These calculated values have been blurred a little, so none is exact

With approximate HSE06, we obtain for N on C's site next to P on Si's site in 4H-SiC a binding energy (positive if they attract) (N_C(+1) + P_Si(+1) + 2 e⁻ → N_C–P_Si(0)) of 0.79 eV.

Calculations on the nearest-neighbour configuration of a single In atom replacing Hf and Sr at a site normally held by Hf in monoclinic HfO2 with approximate HSE06 (remark: the host may rearrange around In_Hf–Sr_Hf(0); the host may rearrange around Sr_Hf(+1)) yield a fixed-charge binding energy (q = 0) of 0.96 eV.

Calculations on Ga substituting for As paired with S at an As site in ZB GaAs with approximate HSE06 yield a thermodynamic +1/0 level above the valence band of 0.51 eV.

Calculations on C on B's site next to O on N's site in cubic BN with approximate HSE06 yield a +1/0 thermodynamic level (from VBM) of 3.5 eV.